ML estimates for known or invented materials (not simulated directly).

Ni3B on GaN(000-1)
functional: ML-DFT-r2SCAN
interface energy: 2.0 J/m²

ZrSi2/GaN (10-10)
functional: ML-DFT-r2SCAN
interface energy: 0.8 J/m²

Mg2La on c-BN(001)
functional: ML-DFT-r2SCAN
interface energy: 2.7 J/m²

Er/3C-SiC (110)
functional: ML-DFT-r2SCAN
interface energy: 0.8 J/m²